Machine-learning estimates, not calculations

HfO$_{2}$ (space group Pca2$_{1}$, no. 29), Na–Na complex ($\mathrm{Na_{i}}$–$\mathrm{Na_{Hf}}$) by ML-DFT-HSE06 -> pair binding energy (energy cost of separating the pair) for $\mathrm{Na_{Hf}}$[+1] + $\mathrm{Na_{i}}$[+1] → ($\mathrm{Na_{Hf}}$-$\mathrm{Na_{i}}$)[+2] 0.31 eV
sapphire (Al$_{2}$O$_{3}$), Mn–B complex ($\mathrm{Mn_{i}}$–$\mathrm{B_{Al}}$) by estimated DFT-HSE06 -> pair binding energy (energy cost of separating the pair) for $\mathrm{B_{Al}}$[0] + $\mathrm{Mn_{i}}$[+1] → ($\mathrm{B_{Al}}$-$\mathrm{Mn_{i}}$)[+1] 1.43 eV
α-quartz SiO2 (space group P3221), Si on O's site next to interstitial Cr by ML-DFT-HSE06 -> pair binding energy (energy cost of separating the pair) for Fermi level at the valence band maximum -1.29 eV
diamond cubic Si (space group Fd-3m), Br on Si's site next to Te on Si's site by surrogate DFT-HSE06 -> pair binding energy (energy cost of separating the pair) for $\mathrm{Br_{Si}}$[+1] + $\mathrm{Te_{Si}}$[+1] → ($\mathrm{Br_{Si}}$-$\mathrm{Te_{Si}}$)[+2] 1.39 eV
wurtzite AlN, Ge–C complex ($\mathrm{Ge_{Al}}$–$\mathrm{C_{Al}}$) by surrogate DFT-HSE06 -> pair binding energy (energy cost of separating the pair) for Fermi level at the valence band maximum -0.46 eV
monoclinic ZrO2 (space group P21/c), vacancy of Zr next to interstitial Cr by ML-estimated DFT-HSE06 -> pair binding energy (energy cost of separating the pair) for $\mathrm{V_{Zr}}$[-2] + $\mathrm{Cr_{i}}$[+2] → ($\mathrm{V_{Zr}}$-$\mathrm{Cr_{i}}$)[0] 4.63 eV